compound	symmetry	functional	smallest principal Drude plasma energy ħω_p [eV]
Sc3In13	Amm2	ML-r2SCAN	4.11
Mg3Zn4Ga4	Immm	ML-r2SCAN	5.23
Ba2Mg3Al2	C2/m	ML-r2SCAN	2.33
Zr2Pt2Cu	Immm	ML-r2SCAN	3.25
Li5Au3	Cmmm	ML-r2SCAN	5.20
EuAl2Ge2	P-3m1	ML-r2SCAN	1.46
Ba7InGa6Pt3Au	Pmm2	ML-r2SCAN	1.33
La2Pd6Sb	C2/m	ML-r2SCAN	2.80
Ca15La5Al3Re28Pt7	P3m1	ML-r2SCAN	1.05
Ti4Cr7Au6C8	P-1	ML-r2SCAN	1.36
ZnInHg4Te3S3	Pmma	ML-r2SCAN+rVV10	0.63
Ba2NbAu3Sb4	P-4m2	ML-r2SCAN+rVV10	0.87
TaNi3Pd2	Cmmm	ML-r2SCAN	3.14
Pd4Re3Sb	Pmma	ML-r2SCAN	2.45
BaSr14Sn9As6Rh27	Cmce	ML-r2SCAN	1.23
Ta4Rh9Pt7	P4/mmm	ML-r2SCAN	2.70
TaCrGa4	C2/m	ML-r2SCAN	2.64
Ba3Ca3In6Ga4CoRu	P-62m	ML-r2SCAN	1.93
Ba2IrInN	P4/mmm	ML-r2SCAN+rVV10	3.71
HfSc12In2Mo	P-4m2	ML-r2SCAN	1.30
LaRu3	P-6m2	ML-r2SCAN	2.76
V4PZn	P4/mmm	ML-r2SCAN	1.78
U2Ta3Ge4	Pnma	ML-r2SCAN	1.54
Ni6Sn5Al	Immm	ML-r2SCAN	4.65